Calculated results with some random noise added

4H-SiC, As_Si-F_C pair by approximate HSE06 -> E_B (neutral) 2.64 eV
monoclinic HfO2 in P21/c, Ca on Hf's site next to N on O's site by approximate HSE06 (remark: the host may rearrange around Ca_Hf–N_O(+4); Ca_Hf–N_O(+4) may not be converged; the host may rearrange around Ca_Hf(0)) -> binding energy (attraction positive) for Ca_Hf(0) + N_O(+4) → Ca_Hf–N_O(+4) 1.9 eV
diamond cubic Si in Fd-3m, In on Si's site next to interstitial Si by approximate HSE06 -> binding energy when E_F lies at mid-gap 1.1 eV